compound & space group & system & method & remark & transition level ε(+/0) measured from the VBM [eV] \\
\hline
Ni1 O2 & #164 & thulium dopant on a nickel site & ML-DFT-HSE06 & further charges may be stable; 4f levels left out & 1.14 \\
double perovskite LiLa$_{2}$ReO$_{6}$ & - & O$_{i}$ defect & ML-r2SCAN with HSE06 band edges & further charges may be stable & 0.41 \\
MoO3 & P21/m & interstitial Al & ML-r2SCAN+rVV10 with HSE06 band edges & further charges may be stable & 2.75 \\
Zn$_{2}$PbS$_{3}$ & Cc & Sr$_{Pb}$ defect & ML-DFT-HSE06 & further charges may be stable & 0.04 \\
BaPdTeO$_{6}$ & P312 & Se$_{O}$ defect & ML-DFT-HSE06 & further charges may be stable & 1.08 \\
Sr$_{3}$Ga$_{4}$O$_{9}$ & P$\bar{1}$ & Cl$_{O}$ defect & ML-DFT-HSE06 & further charges may be stable & 4.20 \\
Mg$_{2}$Bi$_{2}$O$_{5}$ & P2$_{1}$/m & V$_{O}$ defect & ML-DFT-HSE06 & further charges may be stable & 2.04 \\
Cd$_{4}$OS$_{3}$ & Pmn2$_{1}$ & F$_{O}$ defect & ML-DD-RSH-CAM & further charges may be stable & 2.31 \\
SrMoO4 & I41/a & interstitial H & ML-r2SCAN with HSE06 band edges & further charges may be stable & 3.90 \\
CaV$_{2}$O$_{6}$ & C2/m & Ca$_{V}$ defect & ML-r2SCAN with HSE06 band edges & further charges may be stable & 1.63 \\
ZnInGaO$_{4}$ & Cmcm & vanadium-for-Zn substitution & ML-DFT-HSE06 & further charges may be stable & 2.62 \\
Zn$_{2}$Si$_{2}$AsP$_{3}$ & C2 & B$_{Si}$ defect & ML-r2SCAN with HSE06 band edges & further charges may be stable & 0.05 \\